Surrogate-model predictions

## α-Al2O3 (R-3c), Be on the Al site paired with C on the Al site
ML-estimated HSE06 results
remark: shallow levels aren't counted
transition level below conduction band (0/-1): 2.86 eV

## bixbyite In2O3, Br on O's site next to Si on In's site
ML-HSE06 results
remark: shallow levels aren't counted
depth of the +4/+2 level below the CBM: 2.31 eV